Estimated by a model fitted to DFT

ML-estimated r²SCAN+rVV10 run on Sr2Nb5O9 (001) (P4/mmm)/TiSi2 (010) (Cmcm) finished: ideal work of separation (W_sep) = 1.92 J/m2
ML-estimated r²SCAN+rVV10 run on Au (111) (Fm-3m)/MgRh2O4 (111) (Fd-3m) (remark: this method failed a lab check: work of separation) finished: ideal work of separation (W_sep) = 1.83 J/m2